Ni3VO4(AsO4) [#12] by ML-r²SCAN+U+rVV10 shifted to the HSE06 gap → optical birefringence at 589 nm 0.062
SrTm2O4 [#59] by ML-r²SCAN+U shifted to the HSE06 gap → optical birefringence at 589 nm 0.040
BaTh4Ir2Au2O16 [P21] by ML-r²SCAN shifted to the HSE06 gap → optical birefringence at 589 nm 0.53
KRb2Cd2Cl7 [#139] by ML-r²SCAN+rVV10 shifted to the HSE06 gap → optical birefringence at 589 nm 0.0037
Mg8SbTe6I [Pmn21] by ML-r²SCAN+rVV10 shifted to the HSE06 gap → optical birefringence at 589 nm 0.0188
YSb3Pb10O22 [#2] by ML-r²SCAN shifted to the HSE06 gap → optical birefringence at 589 nm 0.045
BaSr2TiO5 [#71] by ML-r²SCAN shifted to the HSE06 gap → optical birefringence at 589 nm 0.055
RbCd4As3 [#166] by ML-r²SCAN+rVV10 shifted to the HSE06 gap → optical birefringence at 589 nm 0.42
Cs3Rb4Li3Sn2P6 [#22] by ML-r²SCAN+rVV10 shifted to the HSE06 gap → optical birefringence at 589 nm 0.25
CsGeSbTe3 [#11] by ML-r²SCAN+rVV10 shifted to the HSE06 gap → optical birefringence at 589 nm 1.44
AlGaGeSe4 [#62] by ML-r²SCAN shifted to the HSE06 gap → optical birefringence at 589 nm 0.28
LiNp3NO11 [Pm] by ML-r²SCAN shifted to the HSE06 gap → optical birefringence at 589 nm 0.179
K3BiHg2O6 [#12] by ML-r²SCAN shifted to the HSE06 gap → optical birefringence at 589 nm 0.229
Ga2TeH12C12N3 [#38] by ML-r²SCAN+rVV10 shifted to the HSE06 gap → optical birefringence at 589 nm 0.68
LaTa3Ru2O14 [#12] by ML-r²SCAN shifted to the HSE06 gap → optical birefringence at 589 nm 0.45
SrFe2I8 [#86] by ML-r²SCAN+U+rVV10 shifted to the HSE06 gap → optical birefringence at 589 nm 0.114